Rh2ZnIn (P4/mmm) was studied in ML-r2SCAN, where its plasma frequency equals 5.50 eV.
FeNiRh6 (P4/mmm) was studied in ML-r2SCAN, where its plasma frequency equals 5.29 eV.
Within ML-r2SCAN, Mg4AuSn2 (Cmmm) is found to have a plasma frequency of 5.69 eV.
Within ML-r2SCAN, CaRhPd2Ga4 (R-3m) is found to have a plasma frequency of 4.88 eV.
CsCaFe4P4 (P4/mmm) was studied in ML-r2SCAN, where its plasma frequency equals 1.76 eV.
Within ML-r2SCAN, Sc10PdAg3 (P63/mmc) is found to have a plasma frequency of 1.35 eV.
Ca2Mg6Sn3 (P-62m) was studied in ML-r2SCAN, where its plasma frequency equals 2.56 eV.
Within ML-r2SCAN, Cr2BeSiB2 (Amm2) is found to have a plasma frequency of 2.01 eV.
Within ML-r2SCAN, Ag4Ca7Ga (P-3m1) is found to have a plasma frequency of 3.05 eV.
V2Mo8Al (C2/m) was studied in ML-r2SCAN, where its plasma frequency equals 3.47 eV.
Within ML-r2SCAN, CaAs2 (P63/mmc) is found to have a plasma energy in r2SCAN of 2.01 eV.
Ba2Zn4AlSn3 (P-4m2) was studied in ML-r2SCAN, where its plasma frequency equals 3.85 eV.
Within ML-r2SCAN, Ti2TeS2 (P312) is found to have a plasma frequency of 1.62 eV.
Ho2Mg4Co3C3 (C2/c) was studied in ML-r2SCAN, where its plasma frequency equals 1.78 eV.
Mg3Pd4As (R-3m) was studied in ML-r2SCAN, where its plasma frequency equals 4.76 eV.
Sc2RuAg (Fm-3m) was studied in ML-r2SCAN, where its plasma frequency equals 5.20 eV.
Within ML-r2SCAN, Ti2Nb3Hg2Pd10 (Pmma) is found to have a plasma frequency of 2.96 eV.
Within ML-r2SCAN+rVV10, Ba6Ti4ZnBi2Te10 (Cmm2) is found to have a plasma frequency of 1.02 eV.
Ni9Ir2PtO15 (Pmc21) was studied in ML-r2SCAN+U, where its plasma frequency equals 0.87 eV.
Within ML-r2SCAN, CaHo3Sc3S8 (R-3m) is found to have a plasma frequency of 4.23 eV.
Within ML-r2SCAN, from the Fermi surface, Pd2ScAs (P21/c) is found to have a mean plasma frequency of 1.76 eV.
Ca2AuZn (P21/m) was studied in ML-r2SCAN, where its plasma frequency equals 4.41 eV.
Within ML-r2SCAN+U+rVV10, CoIrCl6 (P1) is found to have a plasma frequency of 0.98 eV.
La4Y8Sb3Pd3Se6 (R3m) was studied in ML-r2SCAN, where its plasma frequency equals 2.17 eV.